Estimated by a model fitted to DFT

B27-TiB (001) on C40 TaGe2 (0001)
functional: ML-r²SCAN+rVV10
work of separation per unit area: 3.59 J/m2

orthorhombic V6Si5 (011) on orthorhombic Mo2C (101)
functional: ML-r²SCAN+rVV10
work of separation per unit area: 4.63 J/m2

cubic NbRuSb (110) on zinc-blende ZnTe (100)
functional: ML-r²SCAN+rVV10
work of separation per unit area: 1.27 J/m2

I4/mcm CuAl2(110) on Pm-3m UO3(100)
functional: ML-r²SCAN+rVV10
remark: this method failed a lab check: work of separation
work of separation per unit area: 1.95 J/m2

W (110)–Mo-ended Mo3Si (110) (A15 type) interface
functional: ML-r²SCAN+rVV10
remark: this method has passed no lab check, and failed one on pairs that react
interface separation energy: 5.19 J/m2

cubic ErSb (100) on orthorhombic MoP2 (010)
functional: ML-r²SCAN+rVV10
work of separation per unit area: 1.07 J/m2

CsCl-type HoHg (110) on tetragonal Nb3Si2 (100)
functional: ML-r²SCAN+rVV10
work of separation per unit area: 2.86 J/m2

Fm-3m Cu(110) on Cmcm YGe3(021)
functional: ML-r²SCAN+rVV10
work of separation per unit area: 2.58 J/m2

orthorhombic SrH2 (100) on monoclinic ZrSe3 (001)
functional: ML-r²SCAN+rVV10
work of separation per unit area: 0.48 J/m2

cubic RbAu (110) on cubic GaAs (110)
functional: ML-r²SCAN+rVV10
work of separation per unit area: 0.67 J/m2

tetragonal Zr3Te (110) on cubic SrTl (110)
functional: ML-r²SCAN+rVV10
work of separation per unit area: 2.12 J/m2

antifluorite Li2O (111) on rhombohedral ScCl3 (0001)
functional: ML-r²SCAN+rVV10
work of separation per unit area: 0.26 J/m2